Estimates for ideal, clean interfaces

## TlSbTe2 (0001) grown on RbHoS2 (10-14)
surrogate r2SCAN+rVV10 results
work per unit area to separate the interface into two free surfaces: 0.32 J/m2

## Ag (110) grown on GdScO3 (001)
surrogate r2SCAN+rVV10 results
remark: this method failed a lab check: work of separation
work per unit area to separate the interface into two free surfaces: 1.08 J/m2

## trigonal La2O3 (0001) grown on Mg3BN3 (10-12)
surrogate r2SCAN+rVV10 results
work per unit area to separate the interface into two free surfaces: 1.68 J/m2

## HfS3 (001) grown on Cu2O (110)
surrogate r2SCAN+rVV10 results
work per unit area to separate the interface into two free surfaces: 1.09 J/m2

## PrMg (110) grown on NbPd3 (112)
surrogate r2SCAN+rVV10 results
work per unit area to separate the interface into two free surfaces: 2.97 J/m2

## TmTl (111) grown on TmIn3 (110)
surrogate r2SCAN+rVV10 results
work per unit area to separate the interface into two free surfaces: 2 J/m2

## NbIr (101) grown on ScTe (10-10)
surrogate r2SCAN+rVV10 results
work per unit area to separate the interface into two free surfaces: 1.71 J/m2

## InP (110) grown on CuRhO2 (01-12)
surrogate r2SCAN+rVV10 results
work per unit area to separate the interface into two free surfaces: 1.63 J/m2

## CaO (100) grown on MgMoO4 (010)
surrogate r2SCAN+rVV10 results
work per unit area to separate the interface into two free surfaces: 0.48 J/m2

## P6/mmm BaAg5(0001) on Pnma TlAgTe(001)
surrogate r2SCAN+rVV10 results
remark: this method failed a lab check: work of separation
work per unit area to separate the interface into two free surfaces: 1.2 J/m2

## YAg (100) grown on Pt2Te3 (0001)
surrogate r2SCAN+rVV10 results
work per unit area to separate the interface into two free surfaces: 2.19 J/m2

## NdS (100) grown on Cr2AlC (0001)
surrogate r2SCAN+rVV10 results
work per unit area to separate the interface into two free surfaces: 2.37 J/m2

## ScPt (110) grown on Ru (0001)
surrogate r2SCAN+rVV10 results
work per unit area to separate the interface into two free surfaces: 3.74 J/m2

## Zr5Si3 (10-10) grown on Tc (0001)
surrogate r2SCAN+rVV10 results
work per unit area to separate the interface into two free surfaces: 4.5 J/m2

## Pt3Si (11-1) grown on Mg (0001)
surrogate r2SCAN+rVV10 results
work per unit area to separate the interface into two free surfaces: 3.12 J/m2

## TiGe2 (111) grown on Mo2N (100)
surrogate r2SCAN+rVV10 results
work per unit area to separate the interface into two free surfaces: 2.7 J/m2

## CoGe2 (111) grown on ScSe (100)
surrogate r2SCAN+rVV10 results
work per unit area to separate the interface into two free surfaces: 1.58 J/m2

## Pb (100) grown on Li (110)
surrogate r2SCAN+rVV10 results
work per unit area to separate the interface into two free surfaces: 1.21 J/m2

## TiAl3 (112) grown on NbPd3 (001)
surrogate r2SCAN+rVV10 results
work per unit area to separate the interface into two free surfaces: 4.15 J/m2

## Pnma Pt2Ge3(100) on R-3m BaSiF6(11-20)
surrogate r2SCAN+rVV10 results
remark: this method failed a lab check: work of separation
work per unit area to separate the interface into two free surfaces: 0.38 J/m2

## BaSnO3 (100) grown on InSb (100)
surrogate r2SCAN+rVV10 results
work per unit area to separate the interface into two free surfaces: 1.14 J/m2

## A15 W (100) grown on Nd2O2Se (0001)
surrogate r2SCAN+rVV10 results
remark: this method failed a lab check: work of separation
work per unit area to separate the interface into two free surfaces: 2.1 J/m2

## Pt (111) bonded to ZnF2 (110)
surrogate r2SCAN+rVV10 results
remark: this method failed a lab check: a work of adhesion's change between two substrates
reversible work per unit area to separate the interface into two free surfaces: 0.64 J/m2

## GaSb (111)B grown on Ca2AsI (0001)
surrogate r2SCAN+rVV10 results
work per unit area to separate the interface into two free surfaces: 0.27 J/m2

## NbB (010) grown on NiSb2 (010)
surrogate r2SCAN+rVV10 results
work per unit area to separate the interface into two free surfaces: 2.9 J/m2

## I-42d CuGaSe2(110) on Cmc21 HfGeTe4(010)
surrogate r2SCAN+rVV10 results
work per unit area to separate the interface into two free surfaces: 0.3 J/m2

## ZrRu (111) grown on ScTaO4 (010)
surrogate r2SCAN+rVV10 results
remark: this method failed a lab check: work of separation
work per unit area to separate the interface into two free surfaces: 1.9 J/m2

## TiB2 (10-12) grown on CaZn2As2 (0001)
surrogate r2SCAN+rVV10 results
remark: this method failed a lab check: work of separation
work per unit area to separate the interface into two free surfaces: 2.06 J/m2

## PrPt2 (110) grown on B6O (01-12)
surrogate r2SCAN+rVV10 results
remark: this method failed a lab check: work of separation
work per unit area to separate the interface into two free surfaces: 3.06 J/m2

## Fd-3m YRh2(110) on Fm-3m YH2(110)
surrogate r2SCAN+rVV10 results
work per unit area to separate the interface into two free surfaces: 2.82 J/m2

## P42/mnm IrO2(100) on Fm-3m Rh(110)
surrogate r2SCAN+rVV10 results
work per unit area to separate the interface into two free surfaces: 3.04 J/m2

## Fm-3m MgO(100) on Im-3 IrAs3(100)
surrogate r2SCAN+rVV10 results
work per unit area to separate the interface into two free surfaces: 0.37 J/m2